Crystal & Symmetry & System & Theory & Remark & Result \\
\hline
C11H14ClNO2 & P21 & (001) surface & ML-r2SCAN+rVV10 & - & E_surf 0.10 J/m2 \\
copper diphosphide & P2_1/c, No. 14 & - & ML-r2SCAN & - & r2SCAN electronic dielectric constant 14.3 \\
R-3m YOF(0001) covered by I4/m Ti5Te4(100) & - & - & ML-r2SCAN+rVV10 & this method failed a lab check & W_sep 0.24 J/m2 \\
CaCo4SnO8 & Pm & Ca vacancy, in the growth that favours it most & ML-r2SCAN with HSE06 band edges & further charges may be stable & defect formation energy with EF halfway between the VBM and CBM 1.15 eV \\
Ca3Pd2Al9 & Immm, No. 71 & - & ML-HSE06 & - & predicted E_gap 0.00 eV \\
InSe & R3m & I on Se's site & ML-HSE06 & further charges may be stable & (+/0) charge transition level above the VBM 1.18 eV \\
BeSiP2 & I-42d & (101) surface & an ML model of the study of adsorption in HSE06+D4 (starting from r2SCAN's structures) & - & O* adsorption energy ΔE_ads (hybrid DFT, HSE06+D4) -0.86 eV \\
Rh(Sc) alloy at 500 K & - & - & ML-r2SCAN & - & grain-boundary segregation free energy ΔG_seg -0.49 eV \\
R-3m Sb(0001) deposited on Pnma Ca2GeO4(010), fit 2 & - & - & ML-r2SCAN+rVV10 with HSE06 band edges & this method failed a lab check & n-type SBH 1.89 eV \\
RaGeF6 & R-3, No. 148 & - & ML-r2SCAN+U & - & rigidity modulus 24.4 GPa \\
gadolinium orthotantalate & Pbcn, No. 60 & O_i center, in the growth that favours it most & ML-r2SCAN with HSE06 band edges & further charges may be stable & defect formation energy with EF halfway between the VBM and CBM 2.07 eV \\
amorphous Ge76Ni24 oxynitride with 5% N & - & - & ML-r2SCAN+rVV10 & a learned potential made the glass & Young's modulus of elasticity 59 GPa \\
Ga5N3S3 & Pmm2, No. 25 & - & ML-r2SCAN+rVV10 & - & E_f -0.69 eV atom⁻¹ \\
CaHfxSn1−xO3 (x = 0.75)/KNbO3 heterostructure, pseudomorphic on SrTiO3(001) & - & - & an ML model of a dielectric-dependent hybrid+SOC & this method failed a lab check & conduction band offset (KNbO3 relative to CaHf0.75Sn0.25O3) -3.50 eV \\
Li4Y3ScS8 & R-3m, No. 166 & - & ML-r2SCAN+rVV10 & - & rigidity modulus 35.3 GPa \\
BaZrxTi1−xO3 (x = 0.25)/La0.5Y0.5Al0.5Sc0.5O3 heterostructure, pseudomorphic on LaScO3(001) & - & - & an ML model of a dielectric-dependent hybrid+SOC & this method failed a lab check & conduction band offset (La0.5Y0.5Al0.5Sc0.5O3 relative to BaZr0.25Ti0.75O3) 2.83 eV \\
AlP/ZnSe0.75Te0.25 on GaP(001) & - & - & ML-HSE06+SOC & this method failed a lab check & valence band offset (AlP relative to ZnSe0.75Te0.25) -0.78 eV \\
Ag9Bi2SbS2N4O10 & R3, No. 146 & - & ML-HSE06 & - & clamped-ion dielectric permittivity ε(∞) 5.40 \\
Rb2Mn2C12O12·2H2O & P2_1/c, No. 14 & neutral V_H center, H-rich & ML-r2SCAN+rVV10 & - & E_form 1.41 eV \\
Pd3Bi2S2 & R3m, No. 160 & - & ML-HSE06 & - & predicted E_gap 0.00 eV \\
P & P-1 & Si on P's site, in the growth that favours it most & ML-r2SCAN+rVV10 with HSE06 band edges & further charges may be stable & defect formation energy with EF halfway between the VBM and CBM 1.25 eV \\
interface between Ni(111) and B-type pentoxide-type Ta2O5(111) & - & - & ML-r2SCAN+rVV10 with HSE06 band edges & - & n-type SBH 1.19 eV \\
Ca3CoIrO6 & C2/c, No. 15 & - & ML-r2SCAN+U & without LO-TO splitting & highest Γ-point phonon frequency 673 cm^-1 \\
amorphous 44ZnO–30WO3–26GeO2 (mol%) & - & - & ML-r2SCAN+rVV10 & a learned potential made the glass & E_form -1.90 eV atom⁻¹ \\
Sr2InNbTe6 & P2_1/c, No. 14 & B_Te center & ML-r2SCAN with HSE06 band edges & further charges may be stable & (0/-) charge transition level above the VBM 0.29 eV \\
Fm-3m KCl(110) on Pnma Sr2Sn(100) & - & - & ML-r2SCAN+rVV10 & this method failed a lab check & W_sep 0.53 J/m2 \\
(021) SrCuScTe3 surface & Cmcm, No. 63 & from the bulk band edges & ML-r2SCAN+rVV10 & - & VBM depth below vacuum 4.86 eV \\
BaLu2O4 & Pnma, No. 62 & F_O center, in the growth that favours it most & ML-r2SCAN with HSE06 band edges & further charges may be stable & defect formation energy with EF halfway between the VBM and CBM -0.95 eV \\
Rb2Bi4Se4S5 & Pmmm, No. 47 & - & ML-r2SCAN+rVV10 & - & electron effective mass m* 0.38 m_e \\
Si5H8La4O6 & P-1 & - & ML-r2SCAN+rVV10 & - & predicted E_gap 1.79 eV \\
Ag4HgSi2S7 & Cc, No. 9 & - & ML-r2SCAN and r2SCAN+rVV10 & - & total (electronic + ionic) dielectric constant 12.2 \\
Rb2Pb3S4 & C2/m & - & ML-r2SCAN+rVV10 & - & electron effective mass m* 0.44 m_e \\